{"formula": "InGaN2(100) (Pmc2_1) [wurtzite (11-20)]/LiPb(10-11) (R-3m) interface", "xc": "ML-r²SCAN+rVV10", "remark": "this method failed a lab check", "interfacial work of separation [J m-2]": 1.66}
{"formula": "Sb2Te(0001) (P-3m1) contact to NaN3(01-12) (R-3m)", "xc": "ML-r²SCAN+rVV10 with HSE06 band edges", "remark": "this method failed a lab check", "n-type Schottky barrier height [eV]": 3.56}
{"formula": "CdCrPuO6", "sg": "P-31c", "xc": "ML-r²SCAN+U", "formation enthalpy [eV/atom]": -2.18}
{"formula": "PdH in contact with BP(001)", "xc": "ML-r2SCAN", "interface energy [J m-2]": 0.26}
{"formula": "Ac3BiSe6 (111)", "sg": "Pm-3n", "xc": "ML-r²SCAN+rVV10", "surface energy γ [J m-2]": 0.54}
{"formula": "ZnRh2O4", "sg": "Fd-3m", "xc": "ML-r²SCAN, quasi-harmonic to first order", "r²SCAN orientation-averaged coefficient of linear thermal expansion at 300 K [×10⁻⁶ K⁻¹]": 5.1}
{"formula": "W2Rh", "sg": "P-3m1", "case": "(01-11) surface", "xc": "ML-r2SCAN", "adsorption energy E_ads of Cl at the r2SCAN level [eV]": -2.07}
{"formula": "Sr9Mg7O21", "sg": "R-3c", "xc": "ML-r²SCAN+U", "remark": "without LO-TO splitting", "highest-frequency Γ mode without LO–TO splitting [cm⁻¹]": 851}